These calculated values have been blurred a little, so none is exact

Crystal; Symmetry; Case; Method; Result
theta-alumina; -; Mg(Al)-Mg(Al) associate; approximate HSE06; binding energy ((Mg(Al)–Mg(Al))^+ from Mg(Al)^0 + Mg(Al)^+, energy released on pairing) 0.33 eV
monoclinic HfO2; P21/c; Sn on Hf's site next to interstitial H; approximate HSE06; binding energy (Fermi energy at the conduction band edge, energy released on pairing) -0.11 eV
beta-gallium oxide; -; O(i)-Al(Ga) associate; approximate HSE06; charge-state transition level (+/0) referenced to the VBM 1.52 eV